A fitted model's guesses for real and hypothetical materials:

With ML-r2SCAN, we obtain for MgZn₂Se₃ (110) (Cmc2₁) an ionization potential (IP) of 6.31 eV.
With ML-r²SCAN+rVV10, we obtain for a-GaSnZnAlOx (Ga:Sn:Zn:Al = 47:24:22:7) (remark: a learned potential made the glass) an E-modulus of 118 GPa.
Calculations on ZnBe3Te4 (R3m) with ML-HSE06 yield a predicted energy band gap of 2.35 eV.
Calculations on MgPdF₄ (Cmmm) with ML-r2SCAN yield a compression modulus of 97 GPa.
With ML-r²SCAN+rVV10, we obtain for the (10-11) surface of Fr3Tl2Cl9 (R-3c) (from the bulk band edges) an ionization potential (IP) of 7.41 eV.
Calculations on AlInTeSe (R3m) with ML-HSE06 yield a predicted energy band gap of 1.17 eV.
With ML-r²SCAN with HSE06 band edges, we obtain for N on the O site in CaPdP₂O₇ (Imma) (remark: further charges may be stable) a (0/1-) CTL above the VBM of 1.05 eV.
With ML-r²SCAN+rVV10 with HSE06 band edges, we obtain for monolayer HfS2 on Bi(0001) (remark: this method failed a lab check) an n-SBH of 0.23 eV.
Calculations on a Ti₂Cu₃/AlGaN₂ (0001) Schottky junction with ML-r²SCAN with HSE06 band edges (remark: this method failed a lab check) yield an n-SBH of 1.19 eV.
With ML-r2SCAN, we obtain for BaAuO2 (C2/m) a shear modulus G of 25.8 GPa.
With ML-HSE06, we obtain for TlCdBrCl2 (Cmcm) a predicted energy band gap of 3.86 eV.
With ML-r²SCAN+rVV10, we obtain for Fm-3m BaSe(100) on C2/c SrAl4O7(100) (remark: this method failed a lab check) a work of interfacial separation of 0.77 J/m².